All results below come from a machine-learned surrogate that estimates what the named method would give; none is a calculation or measurement. Some random noise has been added.

Note on B at a site normally held by Ga with the Li interstitial as its nearest neighbour in InGaAs2 (P-4m2): binding energy (separated minus paired, all defects neutral) with ML-predicted HSE06 is about 0.40 eV.
The neutral-state binding energy that ML-predicted HSE06 assigns to the 1NN complex of the Fe_Mo substitutional defect with a single Mn adatom in monolayer MoS2 is 3.68 eV.
Using ML-predicted HSE06, we find that the pair stabilization energy (energy saved by combining two neutral defects into a neutral complex) for LaAlO3 (R-3c) with Cl substituting for O sitting right next to N at an interstitial site is 3.0 eV.
Result for the Sb-on-O substitution as a nearest neighbour of B at an interstitial site in θ-Al2O3, ML-predicted HSE06 level, pairing energy (isolated neutral defects minus neutral pair, positive if bound): 3.4 eV.
The binding energy (drop in energy from two distant neutral defects to one neutral pair) obtained with ML-predicted HSE06 for an extra Ta atom between lattice sites in the first coordination shell of one Be atom in place of a host Si atom in hafnon, HfSiO4 is about 8.5 eV.
